Estimates for ideal, clean interfaces

ML-estimated r2SCAN+rVV10 gives hexagonal MnAs(10-10)/cubic Si(110) (remark: this method failed a lab check: work of separation) a work of separation W_sep of 2.29 J/m2.
ML-estimated r2SCAN+rVV10 predicts that tetragonal RuO2(101)/orthorhombic BaI2(001) (remark: this method failed a lab check: work of separation) has a work of separation W_sep of 0.69 J/m2.
ML-estimated r2SCAN+rVV10 gives tetragonal BAsO4(100)/cubic KBr(100) a work of separation W_sep of 0.23 J/m2.
ML-estimated r2SCAN+rVV10 predicts that hexagonal LiO(0001)/tetragonal Ba4Sb2O(001) has a work of separation W_sep of 1.46 J/m2.